Estimates only: a machine-learned model predicted what each named method would give, and no value below is a calculation or measurement. Some random noise has been added.

Density functional theory with ML-estimated HSE06 puts the neutral-pair binding energy for the first-neighbour pair formed by Co on a host lattice site and a single N atom replacing Si in silicon at 1.50 eV.
For the binding energy of a single F interstitial and an interstitial Ni atom side by side in diamond (remark: all defects neutral), ML-estimated HSE06 yields 4.5 eV.
In the case of rutile-type IrO2(110) covered first with 6.7 atoms of Cl per square nanometre and then with Cu3Au(111) (remark: not checked against measurements), the film-substrate work of separation (including relaxation, with the impurity remaining on the surface where it is more stable) from ML-estimated r2SCAN is 0.31 J/m2.
For the pair binding energy for the first-neighbour pair formed by a single Sc atom replacing Al and substitutional Nb on the Al site in Al2O3 (C2/m) (remark: all defects neutral), the ML-estimated HSE06 value is 0.64 eV.
With the ML-estimated HSE06 functional, the pair binding energy for CdTe containing the S-on-Te substitution and interstitial Ti as nearest neighbours (remark: all defects neutral) works out to 0.55 eV.
Our ML-estimated r2SCAN estimate of the segregation energy (dopant energy at the best interface site minus that inside the semiconductor) for one Te atom in place of a host Si atom at the buried interface of AuSn-covered Si(001) (remark: an idealized interface) is -1.9 eV.
ML-estimated r2SCAN segregation energy (negative when the best interface site is more stable than a site inside the semiconductor) for C at a site normally held by Si sitting between the Zr5Si3 (Mn5Si3 type) film and the Si(111) surface (remark: an idealized interface): -1.6 eV.
The entry for interstitial Co with the Ni-on-Si substitution as its nearest neighbour in SiGe (F-43m) records the ML-estimated HSE06 neutral-state binding energy as 1.81 eV.
Applied to a defect pair in LaAlO3 with substitutional Sb on the La site next to interstitial O, ML-estimated HSE06 gives the pair binding strength (energy by which the neutral pair lies below its separate neutral constituents) as about 2.09 eV.
Result for the Sb(0001)/SrF2(111) (fluorite structure) interface after the addition of Cl at 10.8 atoms per nm² (remark: this method failed a lab check: a work of adhesion's change between two substrates), ML-estimated r2SCAN+rVV10 level, relaxed separation energy per unit area: about 0.1 J/m².
Here the minimum segregation energy (interface minus semiconductor interior, at the most favourable site) for substitutional B on the Si site at the interface of Si(111) with an overlayer of Rh (remark: an idealized interface) is given by ML-estimated r2SCAN as -0.3 eV.
